Surrogate-model predictions

| crystal | case | theory | result |
|---|---|---|---|
| monoclinic zirconium dioxide | carbon-tungsten pair (C(O)–W(Zr)) | surrogate HSE06 | binding energy (positive if they attract) (Fermi level at the conduction band's bottom) 0.12 eV |
| silicon | germanium-scandium pair (Ge(Si)–Sc(Si)) | ML-estimated HSE06 | binding energy (positive if they attract) (Fermi level at mid-gap) 0.1 eV |